monoclinic Cl7 F5 Ge1 Pb1 Y2 (space group P2₁)
functional: ML-DFT (r2SCAN)
predicted band gap: 4.4 eV

Y5BaSe4 (space group I4/mmm)
functional: ML-r2SCAN+rVV10
predicted band gap: 0.0 eV

cubic ordered GaSb₀.₇₅P₀.₂₅ (space group P4̄3m)
functional: ML-r2SCAN+rVV10
predicted band gap: 0.2 eV

hexagonal Ag12 Cs9 F30 Sn1 (space group P6₃mc)
functional: ML-r2SCAN+rVV10
predicted band gap: 0.0 eV